Estimated by a model fitted to DFT

Formula, Space group, System, Functional, Result
CuAu-I ordered InGaAs2, P-4m2, "La on In's site next to W on In's site, an ordered alloy", surrogate HSE06, binding energy (positive if they attract) (La_In(0) + W_In(+2) → La_In–W_In(+2)) 0.09 eV
antiferrodistortive strontium titanium trioxide, -, Ni_Ti-Ag_Sr, ML-predicted HSE06, binding energy (positive if they attract) (Fermi level at the host's own trapped hole's level) 0.53 eV
zinc-blende SiGe, "F-43m, no. 216", "V_Si-Cu_Ge, ordered alloy", estimated HSE06, binding energy (positive if they attract) (Cu_Ge(0) + v_Si(0) → Cu_Ge–v_Si(0)) 1.65 eV
beta-gallium sesquioxide, "C2/m, no. 12", K_Ga-Ca_Ga, surrogate HSE06, binding energy (positive if they attract) (between neutral defects) 0.98 eV
α-quartz silicon(IV) oxide, -, Mg_Si-Ca_Si, ML-estimated HSE06, binding energy (positive if they attract) (between neutral defects) 3.9 eV
aluminium nitride, -, W_Al-C_N, ML-HSE06, binding energy (positive if they attract) (C_N(-1) + W_Al(-1) → C_N–W_Al(-2)) -0.11 eV
zinc-blende CdTe, F-43m, "interstitial F next to interstitial vanadium (V, which isn't a vacancy)", surrogate HSE06, binding energy (positive if they attract) (F_i(-1) + vanadium_i(+1) → F_i–vanadium_i(0)) 0.56 eV
monoclinic indium gallium zinc oxide, "P2/m, no. 10", "Be_i-Al_In, ordered alloy", ML-HSE06, binding energy (positive if they attract) (Fermi level at the valence band's top) 0.26 eV
α-aluminum(III) oxide, -, Te_O-C_Al, estimated HSE06, binding energy (positive if they attract) (C_Al(0) + Te_O(0) → C_Al–Te_O(0)) 2.35 eV
bixbyite yttrium sesquioxide, -, Ge_Y-C_O, surrogate HSE06, binding energy (positive if they attract) (between neutral defects) 3.4 eV
elemental silicon, -, Se_Si-Ag_Si, surrogate HSE06, binding energy (positive if they attract) (Ag_Si(0) + Se_Si(+2) → Ag_Si–Se_Si(+2)) 1.24 eV
4H-carborundum, "P6_3mc, no. 186", Li_i-Pt_Si, ML-estimated HSE06, binding energy (positive if they attract) (Fermi level at mid-gap) 1.16 eV
gallium monoarsenide, -, F_i-Si_Ga, ML-HSE06, binding energy (positive if they attract) (Si_Ga(+1) + F_i(-1) → Si_Ga–F_i(0)) 0.49 eV
molybdenite (moly disulfide), "P6_3/mmc, no. 194", Se_S-In_Mo, ML-predicted HSE06, binding energy (positive if they attract) (In_Mo(-2) + Se_S(0) → In_Mo–Se_S(-2)) -0.04 eV
gallium(III) antimonide, -, Si_Sb-Al_Ga, estimated HSE06, binding energy (positive if they attract) (Fermi level at the valence band's top) 0.01 eV
monoclinic HfO2, P21/c, Si on Hf's site next to interstitial Li, ML-estimated HSE06, binding energy (positive if they attract) (Si_Hf(-1) + Li_i(+1) → Si_Hf–Li_i(0)) 1.08 eV
HfSiO4, I41/amd, Mg on Hf's site next to interstitial Cl, estimated HSE06, binding energy (positive if they attract) (Mg_Hf(-2) + Cl_i(-1) → Mg_Hf–Cl_i(-3)) -0.14 eV
C, Fd-3m, S on C's site next to Ti on C's site, ML-predicted HSE06, binding energy (positive if they attract) (Fermi level at the valence band's top) 0.12 eV
germanium, -, C_i-Bi_Ge, estimated HSE06, binding energy (positive if they attract) (Fermi level at the conduction band's bottom) 0.73 eV
anatase titanium(IV) oxide, "I4_1/amd, no. 141", N_i-Hf_Ti, surrogate HSE06, binding energy (positive if they attract) (Hf_Ti(0) + N_i(-1) → Hf_Ti–N_i(-1)) 0.08 eV
gallium mononitride, -, F_N-As_N, ML-predicted HSE06, binding energy (positive if they attract) (Fermi level at mid-gap) 0.21 eV
beta-trisilicon tetranitride, "P6_3/m, no. 176", Na_Si-Al_Si, ML-estimated HSE06, binding energy (positive if they attract) (Fermi level at the valence band's top) 0.76 eV
aluminium arsenide, -, Na_i-C_As, ML-estimated HSE06, binding energy (positive if they attract) (Fermi level at mid-gap) 0.39 eV
Si2N2O, Cmc21, Sr on Si's site next to interstitial F, surrogate HSE06, binding energy (positive if they attract) (between neutral defects) 2.19 eV
rutile tin(IV) oxide, "P4_2/mnm, no. 136", K_i-C_O, ML-predicted HSE06, binding energy (positive if they attract) (C_O(+6) + K_i(+1) → C_O–K_i(+7)) -1.62 eV
HfZrO4, Pc, "Ca on Hf's site next to Ti on Hf's site, an ordered alloy", estimated HSE06, binding energy (positive if they attract) (Ca_Hf(-2) + Ti_Hf(-2) → Ca_Hf–Ti_Hf(-4)) -0.57 eV
baddeleyite (zirconium(IV) oxide), -, F_i-V_Zr, ML-HSE06, binding energy (positive if they attract) (v_Zr(-4) + F_i(-1) → v_Zr–F_i(-5)) 0.09 eV
zinc monoselenide, -, Se_Zn-F_Se, estimated HSE06, binding energy (positive if they attract) (F_Se(+1) + Se_Zn(-2) → F_Se–Se_Zn(-1)) 2.04 eV
rhombohedral perovskite lanthanum aluminium oxide, -, Ca_Al-B_La, ML-HSE06, binding energy (positive if they attract) (Fermi level at the conduction band's bottom) 0.31 eV
bromellite (beryllium monoxide), -, Hf_Be-Br_O, ML-HSE06, binding energy (positive if they attract) (Br_O(-1) + Hf_Be(-2) → Br_O–Hf_Be(-3)) 1.28 eV
indium monophosphide, -, Sc_In-As_In, estimated HSE06, binding energy (positive if they attract) (As_In(+2) + Sc_In(0) → As_In–Sc_In(+2)) 0.04 eV
alpha-quartz germanium(IV) oxide, -, Nb_Ge-In_Ge, surrogate HSE06, binding energy (positive if they attract) (In_Ge(-1) + Nb_Ge(+1) → In_Ge–Nb_Ge(0)) 0.94 eV